Estimated by a model fitted to DFT

Task: estimate the ML-predicted r2SCAN+rVV10 result for F-43m TaRuSb(110) on Fd-3m Ca2Ta2O7(110).
Answer: work per unit area to separate the interface into two free surfaces 1.2 J/m^2

Task: estimate the ML-predicted r2SCAN+rVV10 result for the YMg(110)/MnPt(101) interface.
Answer: work per unit area to separate the interface into two free surfaces 3 J/m^2

Q: What does ML-predicted r2SCAN+rVV10 give for the NbGa3(101)/LuPO4(110) interface (remark: this method failed a lab check: work of separation)?
A: The work per unit area to separate the interface into two free surfaces is 0.8 J/m^2.

Q: What does ML-predicted r2SCAN+rVV10 give for the YCu5(10-10)/CsCuO(110) interface (remark: this method failed a lab check: work of separation)?
A: The work per unit area to separate the interface into two free surfaces is 0.6 J/m^2.